formula & symmetry & theory & mean electron effective mass [electron masses] \\
\hline
tetragonal MnInGaS4 & I-4 & ML-r2SCAN meta-GGA & 0.46 \\
tetragonal MnTaMoO6 & P42nm & ML-r2SCAN+U & 2.9 \\
monoclinic Tl4CeSe4 & C2/m & ML-r2SCAN+rVV10 & 34 \\
LaBi2O3N & P21/m & ML-r2SCAN+rVV10 & 0.54 \\
monoclinic Sr3Ge16B2As2H12F5 & Cm & ML-r2SCAN+rVV10 & 0.39 \\
monoclinic Fe3Co3Cl16 & C2 & ML-r2SCAN+U & 18.5 \\
triclinic C9H18N4O6 & P1 & ML-r2SCAN+rVV10 & 8.4 \\
melilite-type Ho2Be2GeO7 & - & ML-r2SCAN+rVV10 & 0.50 \\
Ba2Fe2TiCs2O9(PO4) & P-1 & ML-r2SCAN+U & 20.2 \\
triclinic LiZn3GaS5 & P1 & ML-r2SCAN+rVV10 & 0.249 \\
monoclinic BaZrSiO5 & C2/c & ML-r2SCAN meta-GGA & 1.25 \\
Sr4Al2O & P-1 & ML-r2SCAN+rVV10, without spin-orbit coupling, over all directions & 0.45 \\
orthorhombic TlInBiSbO6 & Imm2 & ML-r2SCAN meta-GGA & 0.64 \\
trigonal NaTl3Be2F8 & P-3m1 & ML-r2SCAN meta-GGA & 0.68 \\
tetragonal Rb2CaZn2O4 & P-42m & ML-r2SCAN meta-GGA & 0.38 \\
triclinic C30H24F2CuTa4O2 & P-1 & ML-r2SCAN+rVV10 & 11.4 \\